La2AlSe5 [C2] by ML-r2SCAN+rVV10 (remark: without LO-TO splitting) => highest optical phonon frequency at Γ 386 cm^-1
Rb5Mn2As7S4O12 [P31c] by ML-r2SCAN meta-GGA (remark: without LO-TO splitting) => highest optical phonon frequency at Γ 867 cm^-1
Sc2GeO4 [Pnma] by ML-HSE06 hybrid DFT (remark: without LO-TO splitting) => highest optical phonon frequency at Γ 733 cm^-1
Mg5Al2Te8 [I-4m2] by ML-r2SCAN+rVV10 (remark: without LO-TO splitting) => highest optical phonon frequency at Γ 354 cm^-1
Ca4Ru2O9 [P2_1/c] by ML-r2SCAN meta-GGA (remark: without LO-TO splitting) => highest optical phonon frequency at Γ 762 cm^-1
Li4Sc3Ti7Re8Al3Sn6Sb4 [Cm] by ML-r2SCAN meta-GGA (remark: without LO-TO splitting) => highest optical phonon frequency at Γ 453 cm^-1
SrHf3O4F6 [Fm-3m] by ML-r2SCAN meta-GGA (remark: without LO-TO splitting) => highest optical phonon frequency at Γ 690 cm^-1
Ba4Nb2IrO11 [P2_1/c] by ML-PBEsol+U (remark: without LO-TO splitting) => highest optical phonon frequency at Γ 817 cm^-1
TaBi2Br3O6 [Pnma] by ML-r2SCAN+rVV10 (remark: without LO-TO splitting) => highest optical phonon frequency at Γ 892 cm^-1
SrZrSiF2 [P3m1] by ML-r2SCAN meta-GGA (remark: without LO-TO splitting) => highest optical phonon frequency at Γ 369 cm^-1
Zn4Bi4Br3ClO8 [P-1] by ML-r2SCAN meta-GGA (remark: without LO-TO splitting) => highest optical phonon frequency at Γ 643 cm^-1
Sr3Ti3V2O13 [P1] by ML-r2SCAN+U (remark: without LO-TO splitting) => highest optical phonon frequency at Γ 862 cm^-1